ML-r²SCAN predicts that N2SrZr (10-11) (R-3m, rhombohedral) has a valence band maximum below the vacuum level of 2.34 eV.
ML-r²SCAN gives Bi3I2LiO4 (013) (Amm2, orthorhombic) a valence band maximum below the vacuum level of 5.90 eV.
ML-r²SCAN gives the (001) surface of LaSbO4 (P-1) a valence band maximum below the vacuum level of 5.94 eV.
ML-r²SCAN predicts that LaLuO3 (010) (C2/c, monoclinic) has a valence band maximum below the vacuum level of 4.56 eV.